A fitted model's guesses (not calculations):

According to ML-r2SCAN meta-GGA, Ca2Pt3AgAs4 in P-4m2 has a maximum plasma energy ħω_p of 4.17 eV. At the ML-r2SCAN meta-GGA level, Y$_3$Ni$_3$Zn in Cmcm, No. 63 shows a maximum plasma energy ħω_p of 3.92 eV.